At the ML-r²SCAN level, TaSb2 (space group C2/m) shows a free-carrier plasma frequency of 1.35 eV. At the ML-r²SCAN level, Ba5Ni18As20Pd12 (space group Pnnm, #58) shows a free-carrier plasma frequency of 2.60 eV. At the ML-r²SCAN level, Sc3TiAs4 (space group Cmmm, #65) shows a free-carrier plasma frequency of 3.58 eV. According to ML-r²SCAN, BiIrPtV2 (space group Cmmm, #65) has a free-carrier plasma frequency of 3.26 eV. At the ML-r²SCAN level, Fe2In2Ga (space group Immm, #71) shows a free-carrier plasma frequency of 3.98 eV. At the ML-r²SCAN level, SrLa2Ga3PtAu (space group P3m1, #156) shows a free-carrier plasma frequency of 2.95 eV. According to ML-r²SCAN, Lu3Au2S6 (space group I4/mmm, #139) has a free-carrier plasma frequency of 3.15 eV. According to ML-r²SCAN, Pd4Mn (space group R-3m, #166) has a free-carrier plasma frequency of 4.66 eV.